# Predictions of a model fitted to DFT for real and hypothetical materials (not calculations)

compound	symmetry	method	daylight through a 10 nm film [%]
tetragonal BaMgIn2Si	I4mm, #107	ML-r²SCAN	17.8
tetragonal Sc2Ga3Si2TcAgAu4	P-4m2, #115	ML-r²SCAN	22.1
ScZrIrAl	F-43m	ML-r²SCAN	30.9
orthorhombic Ti4ZnB4	Immm, #71	ML-r²SCAN	25.1
tetragonal TiZrPdGe	I-4m2, #119	ML-r²SCAN	24.9
Zn3FePt3	P21/m	ML-r²SCAN	23.1
orthorhombic Ca2Cu3In3	Pmmm, #47	ML-r²SCAN	28.6
orthorhombic Sr3Pt2Ag3	Cmcm, #63	ML-r²SCAN	37.4
rhombohedral Mg2Au4CuGa	R-3m, #166	ML-r²SCAN	19.6
orthorhombic Pt4Cu5Ag	Pmmm, #47	ML-r²SCAN	24.7
hexagonal TiSc2Rh6	P6/mmm, #191	ML-r²SCAN	13.1
tetragonal Sc2CuIn	P4/mmm, #123	ML-r²SCAN	29.5
tetragonal Ba6Y3O2	I4/mmm, #139	ML-r²SCAN+rVV10	50.0
Th2Al2Ge2Rh2W	Pnma	ML-r²SCAN	20.4
monoclinic Zn3GaCo6Ru8Rh18	C2/m, #12	ML-r²SCAN	10.4
hexagonal TiGa2	P63/mmc, #194	ML-r²SCAN	22.1